compound, space group, case, theory, remark, result
Y3Mn3Nb4N12, P-6m2, (10-10) face, an ML model of the study of adsorption in HSE06+D4 (starting from r2SCAN's structures), -, Cl adsorption energy (HSE06+D4) -2.49 eV
TaWAl amorphous alloy (atomic ratio Ta:W:Al = 55:32:13), -, -, ML-DFT (r2SCAN), a learned potential made the glass, ΔE_form 0.16 eV per atom
ZrN (100)–monolayer PbI2 interface, -, -, ML-r2SCAN+rVV10 with HSE06 band edges, this method failed a lab check, electron Schottky barrier 0.45 eV
Zn7ZrAsO4N5, Cc, -, ML-hybrid DFT (HSE06), -, predicted Eg 2.49 eV
BeSe (110) (F-43m)/FeSi (110) (P2_13) stack, -, -, ML-r2SCAN+rVV10 with HSE06 band edges, -, valence-band offset (film minus the substrate) -0.91 eV
BaLi2Bi2Sb2O12, P-1, -, ML-DFT (r2SCAN), -, electronic part of the relative permittivity (εel) 3.98
C3H10ClNO3, P2_12_12_1, -, ML-DFT (r2SCAN), -, predicted Eg 5.90 eV
a-Al20.2Ga11.4Sr10.5O57.9, -, -, ML-DFT (r2SCAN), a learned potential made the glass, energy of formation per atom -2.92 eV per atom
Ga3AlO3, Fmm2, -, ML-DFT (r2SCAN), -, bulk modulus B 58 GPa
Ti4Ga2N, I4/mmm, "neutral V_N defect, N-rich", ML-DFT (r2SCAN), -, defect formation enthalpy ΔHf 4.10 eV
"CrAu amorphous alloy (atomic ratio Cr:Au = 97:3, mass density 3.262 g cm⁻³)", -, -, ML-r2SCAN+rVV10, a learned potential made the glass, ΔE_form 0.51 eV per atom
Sr2ZnTiS5, Cmc2_1, -, ML-HSEsol, -, static εr 35.8
LiIn2PS2, I-4m2, temperature: 300, ML-r2SCAN+rVV10, -, mean κ_lat at 300 K with no phonon–isotope scattering (r2SCAN phonon BTE) 14.6 W/m-K
CsI3 (caesium triiodide), Pnma, -, ML-r2SCAN+rVV10, without LO-TO splitting, maximum zone-center phonon frequency (no LO-TO splitting) 152 cm⁻¹
a-Hf26.7Y5.2Al2.8O65.3, -, -, ML-r2SCAN+rVV10, a learned potential made the glass, density 8.51 g/cc
MnGeO3, R-3, -, ML-DFT (r2SCAN), -, bulk modulus B 179 GPa